Output of a DFT surrogate for known or invented materials.

compound  space group  case  theory  remark  charge-state +1 formation energy (EF at the VB maximum) [eV]
polar orthorhombic ZrO2  -  Sc_{Zr} defect, under the most favorable growth conditions for the defect  ML-r2SCAN with HSE06 band edges  further charges may be stable  0.97
HgCdTeSe  #7  Te_{i} defect, under the most favorable growth conditions for the defect  ML-r2SCAN with HSE06 band edges  further charges may be stable  1.25
Cr2SeO7  Pmn21  Pb on Cr's site, in the growth that favours it most  ML-r2SCAN+rVV10 with HSE06 band edges  further charges may be stable  1.13
TiBa2S4  #62  I_{S} defect, under the most favorable growth conditions for the defect  ML-r2SCAN+rVV10 with HSE06 band edges  further charges may be stable  -0.47
Ba3N2  #206  P_{N} defect, under the most favorable growth conditions for the defect  ML-r2SCAN with HSE06 band edges  further charges may be stable  1.19
Ga4SbAs3  P-43m  Ru on As's site, in the growth that favours it most  ML-r2SCAN+rVV10 with HSE06 band edges  further charges may be stable  2.40
MgSe  #225  Mn_{Mg} defect, under the most favorable growth conditions for the defect  ML-r2SCAN with HSE06 band edges  further charges may be stable  -0.47
Rh2O3(II)  -  H_{i} defect, under the most favorable growth conditions for the defect  ML-r2SCAN with HSE06 band edges  further charges may be stable  0.44
Ge3Si13  P1  Co on Ge's site, in the growth that favours it most  ML-r2SCAN with HSE06 band edges  further charges may be stable  2.29
K2GeSe3  P-1  interstitial H, in the growth that favours it most  ML-r2SCAN with HSE06 band edges  further charges may be stable  0.10
CaH2  #62  La_{Ca} defect, under the most favorable growth conditions for the defect  ML-r2SCAN with HSE06 band edges  further charges may be stable  -2.57
In2Te3  #9  Na_{Te} defect, under the most favorable growth conditions for the defect  ML-r2SCAN+rVV10 with HSE06 band edges  further charges may be stable  0.61
NbO2  #14  N_{O} defect, under the most favorable growth conditions for the defect  ML-r2SCAN with HSE06 band edges  further charges may be stable  1.47
La6WO12  R-3  W vacancy, in the growth that favours it most  ML-r2SCAN with HSE06 band edges  further charges may be stable  5.44
InGaN2  P4/nmm  N on In's site, in the growth that favours it most  ML-r2SCAN with HSE06 band edges  further charges may be stable  4.17
Sc4In2O9  P-3c1  interstitial O, in the growth that favours it most  ML-r2SCAN with HSE06 band edges  further charges may be stable  1.74